| Formula | Symmetry | System | Method | Remark | Result |
|---|---|---|---|---|---|
| Pd2Cu | No. 194 | interstitial Pd (Pd_i) diffusion, path: the easiest | ML-r2SCAN on a learned potential's paths | - | Em 0.38 eV |
| Na2YO2F | P-3m1 | - | ML-r²SCAN | - | bulk modulus K 77 GPa |
| Ge3N4 | Fd-3m | Te on N's site | ML-HSE06 | further charges may be stable | transition level ε(1+/0) measured from the VBM 3.06 eV |
| RbLiLa2O4 | No. 63 | - | ML-r²SCAN | - | hole effective mass 5.3 m₀ |
| Y33InBi3Pt17 | R3m | - | ML-r²SCAN | - | free-carrier plasma frequency 1.33 eV |
| amorphous (ZrO2)0.57(Ta2O5)0.212(GeO2)0.218 | - | - | ML-r2SCAN+rVV10 | a learned potential made the glass | ΔE_form -3.08 eV/atom |
| 1L PdS2 on an Y(0001) electrode | - | - | ML-r2SCAN+rVV10 with HSE06 band edges | this method failed a lab check | ΦBn 1.17 eV |
| NaLiBi2Mo4O16 | No. 15 | - | ML-r²SCAN | - | electron effective mass m* 3.2 m₀ |
| Ba0.5Pb0.5Sn0.75Ti0.25O3/Ba0.5Sr0.5Sn0.75Ge0.25O3 on SrTiO3(001) | - | - | an ML model of a dielectric-dependent hybrid + spin-orbit coupling | this method failed a lab check | conduction band offset of Ba0.5Sr0.5Sn0.75Ge0.25O3 with respect to Ba0.5Pb0.5Sn0.75Ti0.25O3 -1.34 eV |
| Ti6IrGa | Pm-3 | (111) surface | ML-PBEsol | - | electron work function 3.52 eV |
| 1L WSSe (S side down) on a Rh(100) electrode | - | - | ML-r2SCAN+rVV10 | - | unrelaxed separation energy per unit area 1.63 J m-2 |
| Ac(SeH)3 | No. 176 | - | ML-r²SCAN | - | electron effective mass m* 0.53 m₀ |